Estimated by a model fitted to DFT

Interstitial H directly beside a single As atom replacing N in w-AlN was studied in ML-estimated HSE06, where its energy lowering upon pairing, As_N(0) + H_i(+1) → As_N–H_i(+1) equals 0.55 eV.

Within surrogate HSE06, the Mn interstitial in charge state +1 in HfO2 (polar orthorhombic) is found to have a kinetic barrier to long-range diffusion of 2.45 eV.

Within surrogate r2SCAN, the +1 state of W atom at an interstitial site in ZrO2 (tetragonal) is found to have a hopping barrier for long-range diffusion of 2.31 eV.

A nearest-neighbor pair of a F atom at an interstitial site and a Sc atom occupying a Sn site in rutile SnO2 was studied in estimated HSE06 (remark: shallow levels aren't counted), where its ε(-1/-2) − E_V equals 1.72 eV.

Within estimated HSE06, a complex of a single H atom replacing Ge and a vacant Ge site at nearest-neighbour separation in diamond-cubic Ge (remark: shallow levels aren't counted) is found to have a transition level above valence band (-3/-4) of 0.75 eV.

Within ML-predicted HSE06, Li substituting for Al next to substitutional Si on the Al sublattice in α-Al2O3 is found to have a Fermi-level-dependent binding energy at mid-gap of 1.14 eV.

Vacancy-mediated Fe diffusion in Si in Fd-3m (diamond-cubic, on Si's site, paired with a vacancy of Si, charge -1) was studied in ML-predicted HSE06, where its energy barrier for diffusion (excluding formation) equals 1.44 eV.

Within ML-estimated HSE06, a nearest-neighbor pair of O substituting for Si and Al substituting for Si in beta-SiC is found to have a binding energy associated with Al_Si(-1) + O_Si(+2) → Al_Si–O_Si(+1) of 1.2 eV.

Within estimated HSE06, the Ga_Se-Re_W complex in bulk 2H-WSe2 is found to have a binding energy when E_F lies at the valence band's top of 0.34 eV.

Within surrogate HSE06, the 0 state of P_int in CdTe in F-43m (zinc-blende) is found to have a migration barrier of 0.65 eV.

A complex of O substituting for As and Hf substituting for B at nearest-neighbour separation in cubic BAs was studied in ML-predicted HSE06, where its binding energy (positive if they attract) (between neutral defects) equals 2.7 eV.

Within estimated HSE06, Sr occupying one Ca site immediately neighbouring a single Te atom replacing F in CaF2 in Fm-3m (remark: shallow levels aren't counted) is found to have a transition level above valence band (+1/0) of 3.78 eV.